A fitted model's guesses for possibly hypothetical materials (not simulated directly):

ML-r²SCAN+rVV10 with HSE06 band edges run on Ag(001)/InTaO4(010) (wolframite type) interface finished: electron Schottky barrier = 2.1 eV
ML-r²SCAN+rVV10 with HSE06 band edges run on CuZn(110)/YAlO3(010) (orthorhombic perovskite type) interface finished: electron Schottky barrier = 3.8 eV
ML-r²SCAN+rVV10 with HSE06 band edges run on Mo(110)/LaOBr(001) (matlockite type) interface finished: electron Schottky barrier = 1.2 eV
ML-r²SCAN+rVV10 with HSE06 band edges run on Rh(001)/BaWO4(001) (scheelite type) interface finished: electron Schottky barrier = 2.4 eV
ML-r²SCAN+rVV10 with HSE06 band edges run on In(101)/SnO2(110) (rutile type) interface finished: electron Schottky barrier = -0.5 eV
ML-r²SCAN+rVV10 with HSE06 band edges run on Sc(0001)/Sr-terminated SrHfO3(010) (orthorhombic perovskite type) interface finished: electron Schottky barrier = 1.0 eV
ML-r²SCAN+rVV10 with HSE06 band edges run on Cd(0001)/SrF2(111) (fluorite type) interface finished: electron Schottky barrier = 3.2 eV
ML-r²SCAN+rVV10 with HSE06 band edges run on Cu(001)/HfSiO4(101) (zircon type) interface finished: electron Schottky barrier = 3.5 eV
ML-r²SCAN+rVV10 with HSE06 band edges run on Ce(001) on MgWO4(010) (wolframite structure) finished: electron Schottky barrier = 0.5 eV
ML-r²SCAN+rVV10 with HSE06 band edges run on Mo(110) on CuAlO2(01−12) (delafossite structure) finished: electron Schottky barrier = 1.8 eV
ML-r²SCAN+rVV10 with HSE06 band edges run on Re(0001)/LaPO4(001) (monazite type) interface finished: electron Schottky barrier = 3.1 eV
ML-r²SCAN+rVV10 with HSE06 band edges run on Re(0001)/Li2O(110) (antifluorite type) interface finished: electron Schottky barrier = 3.4 eV
ML-r²SCAN+rVV10 with HSE06 band edges run on Be(0001) on Ta3N5(011) (pseudobrookite structure) finished: electron Schottky barrier = 0.2 eV
ML-r²SCAN+rVV10 with HSE06 band edges run on Ag(001)/LiGaO2(100) (β-NaFeO2 type) interface finished: electron Schottky barrier = 2.0 eV
ML-r²SCAN+rVV10 with HSE06 band edges run on W(110)/GeO2(101) (rutile structure) interface finished: electron Schottky barrier = 0.5 eV
ML-r²SCAN+rVV10 with HSE06 band edges run on Cu(111)/CdF2(110) (fluorite type) interface finished: electron Schottky barrier = 0.9 eV
ML-r²SCAN+rVV10 with HSE06 band edges run on CuAu(101)/CeO2(111) (fluorite type) interface finished: electron Schottky barrier = 0.9 eV
ML-r²SCAN+rVV10 with HSE06 band edges run on V(110)/SiO2(001) (α-cristobalite structure) interface finished: electron Schottky barrier = 2.9 eV
ML-r²SCAN+rVV10 with HSE06 band edges run on Pb(111)/AlF3(11−20) (rhombohedral trifluoride type) interface finished: electron Schottky barrier = 1.1 eV
ML-r²SCAN+rVV10 with HSE06 band edges run on CuAu(101)/LiGaO2(010) (β-NaFeO2 type) interface finished: electron Schottky barrier = 2.0 eV
ML-r²SCAN+rVV10 with HSE06 band edges run on Sn(100)/LaOBr(001) (matlockite type) interface finished: electron Schottky barrier = 1.5 eV
ML-r²SCAN+rVV10 with HSE06 band edges run on NiAl(110)/Si2N2O(110) (sinoite type) interface finished: electron Schottky barrier = 4.0 eV
ML-r²SCAN+rVV10 with HSE06 band edges run on Pd(111)/CaZrO3(001) (orthorhombic perovskite type) interface finished: electron Schottky barrier = 2.5 eV
ML-r²SCAN+rVV10 with HSE06 band edges run on Cr(110)/NaTaO3(120) (orthorhombic perovskite type) interface finished: electron Schottky barrier = 0.0 eV